Output of a DFT surrogate for materials that may not exist

Compound	Space group	System	Method	Remark	Result
ceria (CeO2)	Fm-3m, no. 225	lithium interstitial defect	ML-r2SCAN with HSE06 band edges	further charges may be stable	donor level (1+/0) above E_v 3.10 eV
melt-quenched amorphous In19.9Hf12.8Zn2.6Ge2.3O62.5	-	-	ML-r2SCAN+rVV10	a learned potential made the glass	ρ 7.59 g cm⁻³
K2PbSi6O15	Cc, no. 9	-	ML-r²SCAN	-	predicted bandgap 3.37 eV
amorphous Al2O3 with a Ba3W metal gate	-	-	ML-r²SCAN	a learned potential made the glass; this method failed a lab check	effective gate work function φ_m,eff 3.27 eV